Machine-learning estimates, not calculations

- Ge(111) [Fd-3m]/SrMg2As2(10-11) [P-3m1]: surrogate r²SCAN+rVV10 work of separation 0.89 J/m²
- F-43m BN(110) on Cmcm DyCl3(001): surrogate r²SCAN+rVV10 work of separation 0.27 J/m²
- Pt2Si(101) [I4/mmm]/Co2FeSi(111) [Fm-3m]: surrogate r²SCAN+rVV10 work of separation 4.63 J/m²
- P21/m MoTe2(001) on R-3m Sb2Te2Se(0001): surrogate r²SCAN+rVV10 (remark: this method failed a lab check: work of separation) work of separation 0.28 J/m²
- Li(100) [Im-3m]/Co2FeSi(100) [Fm-3m]: surrogate r²SCAN+rVV10 work of separation 2.48 J/m²
- Nb3Ge(100) [Pm-3n]/Ni(111) [Fm-3m]: surrogate r²SCAN+rVV10 work of separation 3.93 J/m²
- PdAs2(110) [Pa-3]/Ni3Se2(01-12) [R32]: surrogate r²SCAN+rVV10 work of separation 1.43 J/m²
- NbFeSb(110) [F-43m]/BaCu2O2(001) [I41/amd]: surrogate r²SCAN+rVV10 work of separation 1.92 J/m²
- R-3m RbHoO2(0001) on I-42d MgGeP2(100): surrogate r²SCAN+rVV10 work of separation 0.4 J/m²
- P-6m2 WC(10-11) on Fm-3m ZrB12(100): surrogate r²SCAN+rVV10 work of separation 4.59 J/m²
- Nb3Te4(10-10) [P63/m]/SrZn2As2(0001) [P-3m1]: surrogate r²SCAN+rVV10 (remark: this method failed a lab check: work of separation) work of separation 0.95 J/m²
- SrTe(100) [Fm-3m]/Y2GeO5(10-1) [C2/c]: surrogate r²SCAN+rVV10 work of separation 1.07 J/m²
- Fm-3m LaSe(100) on P6/mmm AlB2(10-11): surrogate r²SCAN+rVV10 work of separation 1.88 J/m²
- Fm-3m Ag(110) on Pm-3m YPt3(110): surrogate r²SCAN+rVV10 work of separation 3.61 J/m²
- Nb2B3(111) [Cmcm]/NiSi(001) [Pnma]: surrogate r²SCAN+rVV10 work of separation 3.31 J/m²
- Rh(111) on SiC(11−20) (4H structure): surrogate r²SCAN+rVV10 (remark: this method failed its lab check) work of separation 3.84 J/m²
- ZrTe(10-11) [P-6m2]/BaH2(001) [Pnma]: surrogate r²SCAN+rVV10 (remark: this method failed a lab check: work of separation) work of separation 1.3 J/m²
- Pm-3n Nb3Te(110) on Pm-3m PdCu3(110): surrogate r²SCAN+rVV10 work of separation 4.48 J/m²
- Pm-3n Nb3Pt(100) on P63/m Nb3Se4(11-20): surrogate r²SCAN+rVV10 work of separation 2.02 J/m²
- I4/mcm Ir3Si(101) on R-3c RhF3(01-12): surrogate r²SCAN+rVV10 (remark: this method failed a lab check: work of separation) work of separation 1.6 J/m²
- Cmcm BaZnOS(110) on P63mc CdS(10-10): surrogate r²SCAN+rVV10 work of separation 0.94 J/m²
- RbDyO2(10-14) [R-3m]/TiO2(101) [I41/amd]: surrogate r²SCAN+rVV10 work of separation 1.09 J/m²
- BaAg5(10-10) [P6/mmm]/Ho(10-10) [P63/mmc]: surrogate r²SCAN+rVV10 work of separation 2.35 J/m²
- R3m InSe(0001) on F-43m LiZnN(110): surrogate r²SCAN+rVV10 work of separation 0.4 J/m²